Estimated by a model fitted to DFT

estimated r2SCAN+rVV10 gives Fm-3m Al(110) on Pm-3m NiAl(111) a work of separation of 3.6 J/m².
estimated r2SCAN+rVV10 predicts that trigonal SiO<sub>2</sub>(10-10) covered by Bi(01-12) (remark: this method failed a lab check: work of separation) has a work of separation of 1.2 J/m².
estimated r2SCAN+rVV10 gives TaRuSb(110) covered by AlNbO<sub>4</sub>(110) a work of separation of 1.7 J/m².
estimated r2SCAN+rVV10 gives Bi<sub>2</sub>GeTe<sub>4</sub>(0001) covered by CuCl(110) a work of separation of 0.3 J/m².
estimated r2SCAN+rVV10 predicts that FeAs<sub>2</sub>(010) covered by B<sub>6</sub>O(10-11) has a work of separation of 2.8 J/m².
estimated r2SCAN+rVV10 gives Ni<sub>3</sub>S<sub>2</sub>(01-12) covered by PtCoO<sub>2</sub>(01-12) a work of separation of 2.1 J/m².
estimated r2SCAN+rVV10 predicts that BeTe(110) covered by Bi<sub>2</sub>Ru<sub>2</sub>O<sub>7</sub>(110) (remark: this method failed a lab check: work of separation) has a work of separation of 1.4 J/m².
estimated r2SCAN+rVV10 gives BiCuS<sub>2</sub>(001) covered by Cd(0001) (remark: this method failed a lab check: work of separation) a work of separation of 0.6 J/m².
estimated r2SCAN+rVV10 gives Pnnm Zr2Se(100) on P4/mmm FePt(100) a work of separation of 3.4 J/m².
estimated r2SCAN+rVV10 predicts that Bi<sub>4</sub>Te<sub>3</sub>(10-14) covered by AlN(10-10) has a work of separation of 1.2 J/m².
estimated r2SCAN+rVV10 gives Im-3m Mo(110) on I41/amd YSi2(103) a work of separation of 3.6 J/m².
estimated r2SCAN+rVV10 gives Pm(0001) covered by CoSi(110) a work of separation of 3.2 J/m².